Calculated results with some random noise added

Within approximate HSE06, the 1NN complex of the V_Ga defect with Zn occupying one Ga site in cubic GaP (remark: Zn_Ga–v_Ga(0) can rearrange into a lower defect; the host may rearrange around Zn_Ga–v_Ga(0); Zn_Ga–v_Ga can rearrange into a lower defect; v_Ga can rearrange into a lower defect) is found to have a E_B (neutral) of 0.49 eV.